- Mo1 S1 Se1 (P$\bar{6}$m2, No. 187), substitutional Ni impurity at the Mo site, in the growth limit that most favours this defect: ML-r2SCAN+rVV10 with HSE06 band edges (remark: further charges may be stable) energy of formation for net charge +1 with the electron chemical potential at the VBM 2.51 eV